This document contains no calculations or measurements, only machine-learned estimates of what each named method would give. Some random noise has been added.

In this work, the Eb for neutral defects (positive = bound) for Sb on Ga's site next to interstitial Ta in InGaZnO4 (P2/m, an ordered alloy) at the ML-estimated HSE06 level is 0.9 eV.
We report the ML-estimated HSE06 binding energy E<sub>b</sub> (energy cost of separating the pair) for neutral pair from neutral constituents for Sb incorporated on the Hf sublattice next to a F interstitial in hafnium(IV) silicate (I4<sub>1</sub>/amd, no. 141) as 5.1 eV.
Result for a bromine–bromine defect pair (Br_{O}–Br_{O}) in alpha-Al2O3, ML-estimated HSE06 level, binding energy (neutral defects, energy cost of separating the pair): -0.72 eV.
We consider the Nb–vacancy complex (Nb_i–V_O) in Cu2O (Pn-3m, cubic), for which the ML-estimated HSE06 binding energy (positive if they attract) (between neutral defects) is 0.7 eV.
ML-estimated HSE06 puts the binding energy (positive if they attract) (between neutral defects) for the cadmium-palladium pair (Cd$_{Hf}$–Pd$_{i}$) in monoclinic hafnium oxide (#14) at 5.2 eV.
For reference, the ML-estimated HSE06 binding energy of the complex (neutral pair from neutral constituents, isolated defects minus complex) for a Ni_i-Ni_i pair in 2H-aluminium nitride is 2.7 eV.
The predicted pair binding energy for neutral pair from neutral constituents (positive means attraction) for H on F's site next to interstitial Cl in CaF2 (Fm-3m), using ML-estimated HSE06, is 3.84 eV.
The short answer is that the ML-estimated HSE06 binding energy (positive if they attract) (between neutral defects) for a vacancy of La next to Pt on Al's site in rhombohedral LaAlO3 (R-3c) is 1.0 eV.
For a chromium–vacancy defect pair (CrGa–VGa) in Ga1 In1 O4 Zn1 (P2/m, no. 10, atomically ordered alloy), ML-estimated HSE06 gives the binding energy of the complex (positive means attraction) for neutral defects as 2.4 eV.
Note that the ML-estimated HSE06 binding energy (positive if they attract) (between neutral defects) for a nearest-neighbor Pd$_\text{Ti}$–W$_\text{i}$ pair in rutile titania is 4.9 eV.
Within the ML-estimated HSE06 approximation, the E$_{bind}$ for neutral pair from neutral constituents (positive if bound) for Pt on Y's site next to interstitial S in cubic Y2O3 (Ia-3) takes the value 1.60 eV.
ML-estimated HSE06 puts the complex binding energy (neutral pair from neutral constituents, > 0 is attractive) for Bi on Si's site next to S on N's site in beta-Si3N4 (P63/m) at 3.2 eV.
We consider an added Cu atom on top of the layer immediately neighbouring Re at a site normally held by W in single-layer WS2 (remark: all defects neutral), for which the ML-estimated HSE06 pair binding energy is 1.3 eV.
Evaluating the Eb for neutral pair from neutral constituents (> 0 is attractive) for Mo on Al's site next to interstitial vanadium in α-Al2O3 (R-3c) with ML-estimated HSE06 gives about 3.8 eV.
[ML-estimated HSE06] The association energy (> 0 is attractive) for neutral pair from neutral constituents for interstitial Au next to interstitial F in α-quartz SiO2 (P3221) is 2.7 eV.
The ML-estimated HSE06 value of the E_bind for neutral defects (positive = bound) for the Mo–Ni complex (Mo_i–Ni_i) in AlAs is 0.98 eV.
